Si0.6P0.4O2.2/silicon stack by ML-r2SCAN with hybrid band edges (remark: a learned potential made the glass; this method failed a lab check) -> conduction band offset Ec(insulator) − Ec(semiconductor) 3.41 eV
La0.6P0.4O1.16N0.5/monolayer molybdenum ditelluride stack by ML-r2SCAN with hybrid band edges (remark: a learned potential made the glass; this method failed a lab check) -> conduction band offset Ec(insulator) − Ec(semiconductor) 2.63 eV
Sc0.8Ti0.2O1.6/4H-SiC stack by ML-r2SCAN with hybrid band edges (remark: a learned potential made the glass; this method failed a lab check) -> conduction band offset Ec(insulator) − Ec(semiconductor) 0.18 eV
amorphous Ge0.8Al0.2O1.9 on 4H-SiC by ML-r2SCAN with hybrid band edges (remark: a learned potential made the glass; this method failed a lab check) -> conduction band offset Ec(insulator) − Ec(semiconductor) 0.13 eV
Ga0.7Zr0.3O1.65/gallium nitride stack by ML-r2SCAN with hybrid band edges (remark: a learned potential made the glass; this method failed a lab check) -> conduction band offset Ec(insulator) − Ec(semiconductor) 0.91 eV
amorphous Hf0.6Nb0.4O1.6N0.4 on 4H-SiC by ML-r2SCAN with hybrid band edges (remark: a learned potential made the glass; this method failed a lab check) -> conduction band offset Ec(insulator) − Ec(semiconductor) -0.42 eV
amorphous Al0.7Sn0.3O1.35 on 4H-SiC by ML-r2SCAN with hybrid band edges (remark: a learned potential made the glass; this method failed a lab check) -> conduction band offset Ec(insulator) − Ec(semiconductor) -0.68 eV
Si0.6Ti0.4O2/InAlAs2 stack by ML-r2SCAN with hybrid band edges (remark: a learned potential made the glass; this method failed a lab check) -> conduction band offset Ec(insulator) − Ec(semiconductor) 1.36 eV
amorphous Si0.7Lu0.3O1.13N0.48 on Ge by ML-r2SCAN with hybrid band edges (remark: a learned potential made the glass; this method failed a lab check) -> conduction band offset Ec(insulator) − Ec(semiconductor) 3.25 eV
amorphous Al0.9Si0.1O1.55 on monolayer MoS2 by ML-r2SCAN with hybrid band edges (remark: a learned potential made the glass; this method failed a lab check) -> conduction band offset Ec(insulator) − Ec(semiconductor) 2.25 eV
amorphous Ti0.9B0.1O1.95 on InGaAs2 by ML-r2SCAN with hybrid band edges (remark: a learned potential made the glass; this method failed a lab check) -> conduction band offset Ec(insulator) − Ec(semiconductor) 1.47 eV
Sm0.9Sc0.1O1.5/gallium nitride stack by ML-r2SCAN with hybrid band edges (remark: a learned potential made the glass; this method failed a lab check; 4f levels left out) -> conduction band offset Ec(insulator) − Ec(semiconductor) 1.25 eV